ML estimates.

Compound & Space group & Functional & B [GPa] \\
\hline
SiSc4Te4 & #164 & ML-r2SCAN+rVV10 & 47 \\